Cu4MgBeSi2Te8 (P-4) by ML-r2SCAN+rVV10 => predicted min. direct gap 0.90 eV
BaPtGeSi₂ (No. 107) by ML-r2SCAN => minimum Drude plasma frequency over polarization directions 3.73 eV